Surrogate-model predictions

film of HfRu(110) on V$_3$Sb(110) by ML-r2SCAN+rVV10 => W$_{sep}$ 4.46 J m⁻²
I4/m Hf5Te4(110) on P63/mmc Zn(0001) by ML-r2SCAN+rVV10 => W$_{sep}$ 1.03 J m⁻²
Pm-3m LaPd3(110) on P4/nmm BaHfN2(001) by ML-r2SCAN+rVV10 (remark: this method failed a lab check: work of separation) => W$_{sep}$ 1.64 J m⁻²
film of palladium disulfide (001) on calcium cyanamide (01$\bar{1}$2) by ML-r2SCAN+rVV10 => W$_{sep}$ 0.4 J m⁻²
film of terbium arsenide (100) on silver zinc tin sulfide (001) by ML-r2SCAN+rVV10 (remark: this method failed a lab check: work of separation) => W$_{sep}$ 0.8 J m⁻²
film of dititanium nitride (110) on sodium yttrium sulfide (10$\bar{1}$4) by ML-r2SCAN+rVV10 (remark: this method failed a lab check: work of separation) => W$_{sep}$ 1.35 J m⁻²
film of TmAu(110) on titanium digermanide (010) by ML-r2SCAN+rVV10 => W$_{sep}$ 2.25 J m⁻²
P213 CoSi(111) on R-3m RbLaO2(0001) by ML-r2SCAN+rVV10 (remark: this method failed a lab check: work of separation) => W$_{sep}$ 0.65 J m⁻²
R3m NiS(02-21) on R-3m NaYS2(0001) by ML-r2SCAN+rVV10 (remark: this method failed a lab check: work of separation) => W$_{sep}$ 0.51 J m⁻²
film of osmium(0001) on zinc metagermanate (0001) by ML-r2SCAN+rVV10 (remark: this method failed a lab check: work of separation) => W$_{sep}$ 1.23 J m⁻²
film of gallium arsenide (110) on barium calcium tungstate (112) by ML-r2SCAN+rVV10 => W$_{sep}$ 0.95 J m⁻²
film of gold(111) on chromium germanium telluride (0001) by ML-r2SCAN+rVV10 (remark: this method failed a lab check: work of separation) => W$_{sep}$ 0.72 J m⁻²
Pnnm NiSb2(010) on Pm-3m Ni3Ge(100) by ML-r2SCAN+rVV10 => W$_{sep}$ 2.89 J m⁻²
film of Mo$_5$Ge$_3$(110) on lithium(110) by ML-r2SCAN+rVV10 => W$_{sep}$ 2.26 J m⁻²
film of vanadium(111) on rhenium(0001) by ML-r2SCAN+rVV10 => W$_{sep}$ 5.49 J m⁻²
Fm-3m YP(100) on Pm-3m HfIr3(111) by ML-r2SCAN+rVV10 => W$_{sep}$ 2.78 J m⁻²
film of titanium aluminide (001) on copper gallium oxide (01$\bar{1}$2) by ML-r2SCAN+rVV10 (remark: this method failed a lab check: work of separation) => W$_{sep}$ 3.07 J m⁻²
film of HfRu(100) on Ba$_4$Sb$_2$O(001) by ML-r2SCAN+rVV10 (remark: this method failed a lab check: work of separation) => W$_{sep}$ 1.74 J m⁻²
film of praseodymium hexaboride (111) on Ti$_3$AlN(100) by ML-r2SCAN+rVV10 => W$_{sep}$ 2.65 J m⁻²
film of dimolybdenum carbide (010) on ruthenium dioxide (101) by ML-r2SCAN+rVV10 => W$_{sep}$ 3.88 J m⁻²
film of ZrPtGe(101) on Cu$_2$HgGeS$_4$(110) by ML-r2SCAN+rVV10 (remark: this method failed a lab check: work of separation) => W$_{sep}$ 1.81 J m⁻²
Fm-3m Ca(100) on Fm-3m K2O(111) by ML-r2SCAN+rVV10 (remark: this method failed a lab check: work of separation) => W$_{sep}$ 0.53 J m⁻²
film of scandium monogermanide (111) on lanthanum chromite (100) by ML-r2SCAN+rVV10 (remark: this method failed a lab check: work of separation) => W$_{sep}$ 2.13 J m⁻²
film of chromium monoboride (021) on LaMg$_2$(110) by ML-r2SCAN+rVV10 => W$_{sep}$ 3.92 J m⁻²